Neural-network predictions for possibly hypothetical materials:

Q: What does ML-r2SCAN meta-GGA give for Y4Zn9CrGa10 [No. 14]?
A: The modulus of elasticity is 126 GPa.

Q: What does ML-r2SCAN meta-GGA give for HfMnNiAl5 [No. 107]?
A: The modulus of elasticity is 176 GPa.

Task: estimate the ML-r2SCAN meta-GGA result for GeCuN [No. 13].
Answer: modulus of elasticity 95 GPa

Q: What does ML-r2SCAN meta-GGA give for Y6Fe2Co4C9 [No. 8]?
A: The modulus of elasticity is 167 GPa.